Machine-learning estimates, not calculations

{"compound": "HfZrO4", "space_group": "Pc", "system": "W on Zr's site next to Zn on Zr's site, an ordered alloy", "method": "estimated DFT-HSE06", "remark": "shallow levels aren't counted", "trap level E_t − E_v (+2/+1) [eV]": 0.77}
{"compound": "rutile SnO2", "space_group": "P42/mnm", "system": "Mg on Sn's site next to Ta on Sn's site", "method": "surrogate DFT-HSE06", "binding energy of the complex (Mg(Sn)′′ + Ta(Sn)^{•} → (Mg(Sn)-Ta(Sn))′, positive if bound) [eV]": 1.31}
{"compound": "romarchite (SnO)", "system": "In(Sn)–B(Sn)", "method": "ML-predicted DFT-HSE06", "remark": "shallow levels aren't counted", "acceptor ionization energy (0/-1) [eV]": 0.6}
{"compound": "zinc-blende SiGe", "system": "Cu(i)–Re(Si), an ordered alloy", "method": "estimated DFT-HSE06", "binding energy of the complex (Re(Si)′ + Cu(i)^{•} → (Re(Si)-Cu(i))^{×}, positive if bound) [eV]": 0.93}
{"compound": "α-quartz SiO2", "space_group": "P3_221, #154", "system": "V(Si)–Re(Si)", "method": "estimated DFT-HSE06", "remark": "shallow levels aren't counted", "trap level E_t − E_v (+3/+2) [eV]": 0.2}
{"compound": "cuprite Cu2O", "space_group": "Pn-3m, #224", "system": "Si diffusing interstitially, +2 charge state", "method": "ML-predicted DFT-r2SCAN", "migration barrier [eV]": 0.78}
{"compound": "diamond cubic Si", "space_group": "Fd-3m, #227", "system": "O(i)–Mn(i)", "method": "estimated DFT-HSE06", "binding energy of the complex (Mn(i)^{•} + O(i)^{×} → (Mn(i)-O(i))^{•}, positive if bound) [eV]": 0.83}
{"compound": "2H-MoS2", "system": "Cl(S)–B(Mo)", "method": "ML-estimated DFT-HSE06", "binding energy of the complex (B(Mo)′′ + Cl(S)^{•} → (B(Mo)-Cl(S))′, positive if bound) [eV]": 1.65}
{"compound": "zinc-blende GaAs", "space_group": "F-43m, #216", "system": "O(As)–Na(Ga)", "method": "estimated DFT-HSE06", "binding energy of the complex (Fermi level in the middle of the gap, positive if bound) [eV]": 2.02}
{"compound": "BAs", "space_group": "F-43m", "system": "Hf migration by the vacancy mechanism, zinc-blende, on B's site, paired with a vacancy of B, charge -2", "method": "ML-predicted DFT-r2SCAN", "migration barrier [eV]": 3.72}
{"compound": "4H-SiC", "system": "N(i)–Sc(Si)", "method": "surrogate DFT-HSE06", "binding energy of the complex (Sc(Si)^{×} + N(i)^{•} → (Sc(Si)-N(i))^{•}, positive if bound) [eV]": 1.35}
{"compound": "wurtzite AlN", "space_group": "P63mc", "system": "Nb on Al's site next to Zn on Al's site", "method": "ML-DFT-HSE06", "binding energy of the complex (Nb(Al)^{•} + Zn(Al)′ → (Nb(Al)-Zn(Al))^{×}, positive if bound) [eV]": 0.71}
{"compound": "wurtzite GaN", "space_group": "P6_3mc, #186", "system": "O diffusing interstitially, -2 charge state", "method": "estimated DFT-HSE06", "migration barrier [eV]": 1.68}
{"compound": "zircon-type HfSiO4", "space_group": "I4_1/amd, #141", "system": "C diffusing interstitially, +2 charge state", "method": "ML-DFT-HSE06", "migration barrier [eV]": 1.85}
{"compound": "zinc-blende InP", "system": "S(P)–Ge(In)", "method": "ML-predicted DFT-HSE06", "remark": "shallow levels aren't counted", "trap level E_t − E_v (+2/0) [eV]": 1.19}
{"compound": "bixbyite Y2O3", "system": "F(i)–K(Y)", "method": "surrogate DFT-HSE06", "remark": "shallow levels aren't counted", "acceptor ionization energy (0/-1) [eV]": 1.11}
{"compound": "diamond-cubic Ge", "space_group": "Fd-3m", "system": "In on Ge's site next to interstitial Ge", "method": "ML-estimated DFT-HSE06", "binding energy of the complex (In(Ge)′ + Ge(i)^{••} → (In(Ge)-Ge(i))^{•}, positive if bound) [eV]": 1.01}
{"compound": "ferroelectric orthorhombic HfO2", "system": "W(Hf)–I(O)", "method": "surrogate DFT-HSE06", "binding energy of the complex (I(O)^{•} + W(Hf)′ → (I(O)-W(Hf))^{×}, positive if bound) [eV]": 1.16}
{"compound": "hexagonal BN", "system": "Cl(i)–Be(i)", "method": "ML-predicted DFT-HSE06", "remark": "shallow levels aren't counted", "trap level E_t − E_v (+1/-1) [eV]": 4.58}
{"compound": "InGaZnO4", "space_group": "P2/m", "system": "Ag on Ga's site next to Zn on Ga's site, an ordered alloy", "method": "estimated DFT-HSE06", "binding energy of the complex (neutral pair from neutral constituents, positive if bound) [eV]": 0.45}
{"compound": "zinc-blende GaSb", "system": "Co(i)–V(Sb)", "method": "ML-predicted DFT-HSE06", "binding energy of the complex (neutral pair from neutral constituents, positive if bound) [eV]": 1.59}
{"compound": "diamond (C)", "system": "Se(C)–N(C)", "method": "surrogate DFT-HSE06", "binding energy of the complex (Fermi level in the middle of the gap, positive if bound) [eV]": 2.21}
{"compound": "monoclinic ZrO2", "system": "P(O)–Al(Zr)", "method": "ML-estimated DFT-HSE06", "binding energy of the complex (Fermi level at the conduction band minimum, positive if bound) [eV]": 0.56}
{"compound": "cubic AlAs", "system": "Re(Al)–Fe(Al)", "method": "ML-DFT-HSE06", "binding energy of the complex (neutral pair from neutral constituents, positive if bound) [eV]": 0.54}